A fitted model's guesses for known or invented materials (not simulated directly).

Formula & Symmetry & System & Functional & Remark & Result \\
\hline
Hf$_3$Ac$_4$Te$_8$(110) slab & I4/mmm, no. 139 & - & ML-r2SCAN+rVV10 & - & surface energy 0.57 J m⁻² \\
YNi$_2$B$_2$(11-1) slab & C2/c, no. 15 & - & ML-r²SCAN & - & work function 2.94 eV \\
MgNiSn$_2$O$_6$ & C2/c, no. 15 & - & ML-HSE06 & - & ε$_∞$ 3.71 \\
Ba3V4O12F2 & R-3m & - & ML-HSE06 & - & predicted band gap 4.49 eV \\
EuFeWO6 & P-31c & at 300 K & ML-r²SCAN & - & κ$_L$ (isotopically pure) 3.8 W/(m K) \\
GdB$_2$ on a CdS(10-10) substrate & - & - & ML-r²SCAN & - & interface energy -0.82 J m⁻² \\
TiNb$_6$Sn$_3$(10-2) slab & P2$_1$/m, no. 11 & - & ML-RPBE & - & energy of adsorption of CO (GGA-RPBE) -2.35 eV \\
Mg5TeS4 & P-31m & - & ML-r²SCAN & - & clamped-ion permittivity ε$_∞$ computed with the r2SCAN functional 5.61 \\
Cu$_2$GeSe$_3$(010) [Cc]/Mg$_3$Mo$_2$O$_9$(001) [P2$_1$/m] junction & - & - & ML-r2SCAN+rVV10 with HSE06 band edges & - & valence-band offset (Cu$_2$GeSe$_3$ minus Mg$_3$Mo$_2$O$_9$) 3.06 eV \\
amorphous As38Sb6Te39S17 & - & - & ML-r2SCAN+D3 & a learned potential made the glass & predicted electronic gap not counting tail states 1.18 eV \\
KSbO3/Ba0.5Ca0.5TiO3 on Na0.5Ag0.5SbO3(001) & - & - & an ML model of a dielectric-dependent hybrid+SOC & this method failed a lab check & conduction-band offset (Ba$_{0.5}$Ca$_{0.5}$TiO$_3$ minus KSbO$_3$) 2.47 eV \\
Ag(111) [Fm-3m] on top of NaH(100) [Fm-3m] & - & - & ML-r2SCAN+rVV10 with HSE06 band edges & this method failed a lab check & Φ$_{Bn}$ 2.14 eV \\
Cu(100) contact to monolayer SnS$_2$ & - & - & ML-r2SCAN+rVV10 & - & rigid work of separation 3.89 J m⁻² \\
In$_2$Ge$_3$Sb$_2$ & Pc, no. 7 & - & ML-r2SCAN+rVV10 & - & predicted band gap 0.00 eV \\
amorphous 44.8Al$_2$O$_3$-27.6B$_2$O$_3$-27.6SiO$_2$ (mol%) & - & - & ML-r2SCAN+rVV10 & a learned potential made the glass & per-atom formation energy -2.93 eV per atom \\
Li$_5$AuI$_4$Cl$_4$ & I-4, no. 82 & - & ML-r²SCAN & without LO-TO splitting & maximum zone-center phonon frequency (no LO-TO splitting) 375 cm⁻¹ \\
Mn7 O12 Y1 & Im-3, cubic & - & ML-r²SCAN & - & predicted band gap 0.00 eV \\
Zr$_5$Ge$_2$Ir$_{11}$Ru$_4$C$_2$(103) slab & I4/mmm, no. 139 & - & ML-r²SCAN & - & work function 4.39 eV \\
Sc2Ir5Sn & Pbam & Ir migration by the vacancy mechanism, path: the easiest & ML-r2SCAN on a learned potential's paths & - & migration energy barrier 2.28 eV \\
ErScSb2Pt10 & P3m1 & (11-20) surface & ML-r²SCAN & - & work function 4.68 eV \\
a-Ge$_{30}$As$_{10}$Si$_9$Se$_{51}$ & - & - & ML-r2SCAN+D3 & a learned potential made the glass & ΔE$_{form}$ -0.16 eV per atom \\
Pt$_3$Sn(111) deposited on Al-terminated AlB$_2$(0001) & - & - & ML-r2SCAN+rVV10 & this method failed a lab check & work of separation W$_{sep}$ 3.31 J m⁻² \\
ordered Ba$_{0.2}$Ca$_{0.8}$O & P4/n, no. 85 & - & ML-HSEsol & - & static dielectric constant ε$_0$ 19.3 \\
Au solute in Cu at 900 K & - & - & ML-r²SCAN & - & segregation free energy at grain boundaries (ΔF$_{seg}$) -0.32 eV \\